# Estimates from a network trained on simulations for known or invented materials (not first-principles results)

Q: What does ML-r²SCAN+rVV10 shifted to the HSE06 gap give for monoclinic Cs2K6Rb3Tl2Br13 (space group Pm, No. 6)?
A: The efficiency of an ideal solar cell 0.5 μm thick by direct absorption is 0.0 %.

Q: What does ML-r²SCAN shifted to the HSE06 gap give for hexagonal Cs3Ga2F9 (space group P63/mmc, No. 194)?
A: The efficiency of an ideal solar cell 0.5 μm thick by direct absorption is 0.0 %.